ML-HSE06 on a learned potential's paths gives vacancy-mediated Zn self-diffusion in Ba$_{2}$ZnO$_{3}$ (C2/c, No. 15) (ion charge: 2, path: the easiest) a migration barrier E$_{m}$ of 3.33 eV. ML-r2SCANh gives BeSnSb$_{2}$ (I-42d, No. 122) a static k value of 14.0. ML-r2SCAN+rVV10 gives a BiGa$_{24}$Al$_{7}$N$_{32}$(1-10) slab (P1, No. 1) a γ$_{surf}$ of 1.89 J/m2. ML-r2SCAN meta-GGA gives Cs3EuTi2Nb2O12 (P1) an E$_{f}$ of -2.96 eV atom⁻¹.